| crystal | space group | case | theory | diffusion barrier [eV] |
|---|---|---|---|---|
| MgAlIO6 | P42nm | Mg migration by the vacancy mechanism, charge: 2, path: the easiest | ML-r²SCAN on a learned potential's paths | 2.55 |
| YAc3O6 | Ia-3, No. 206 | migration of the O interstitial, ion charge: -2, path: the easiest | ML-HSE06 on a learned potential's paths | 1.03 |
| Ba5As3F | I4/mcm, No. 140 | migration of the Ba interstitial, ion charge: 2, path: the easiest | ML-HSE06 on a learned potential's paths | 0.16 |
| La5Te6 | P-3m1, No. 164 | Te vacancy diffusion, path: the easiest | ML-r²SCAN+rVV10 on a learned potential's paths | 1.64 |
| NaTlTcCl6 | P-31c | Tc migration by the vacancy mechanism, charge: 1, path: the easiest | ML-r²SCAN+rVV10 on a learned potential's paths | 1.74 |
| MgY2GeO6 | R-3, No. 148 | Ge vacancy diffusion, ion charge: 2, path: the easiest | ML-r²SCAN on a learned potential's paths | 2.56 |
| GaAsSe3 | Cmc21, No. 36 | migration of the Se interstitial, path: the easiest | ML-r²SCAN on a learned potential's paths | 0.38 |
| C12H19Cl3O3Si2 | P-1, No. 2 | migration of the C interstitial, ion charge: 2, path: the easiest | ML-r²SCAN on a learned potential's paths | 0.78 |
| ThNiBa2O6 | P63/mmc, No. 194 | migration of the Ba interstitial, ion charge: 2, path: the easiest | ML-HSE06 on a learned potential's paths | 0.61 |
| Rh3V | Pm-3m, No. 221 | migration of the Rh interstitial, path: the easiest | ML-r²SCAN on a learned potential's paths | 0.68 |
| PtBaAs | P63/mmc, No. 194 | migration of the As interstitial, path: the easiest | ML-r²SCAN+rVV10 on a learned potential's paths | 0.53 |
| Ti2W4C | Fd-3m, No. 227 | C vacancy diffusion, path: the easiest | ML-r²SCAN on a learned potential's paths | 3.99 |